ML-DFT (r2SCAN) predicts that the intermetallic Mo2Ni3Pt3 (015) surface in Immm, no. 71 has an adsorption energy of H by r2SCAN of -0.80 eV.
ML-DFT (r2SCAN) gives barium palladium copper germanide (Ba2Pd4CuGe3) in P-4m2, no. 115 a shear modulus of 20.4 GPa.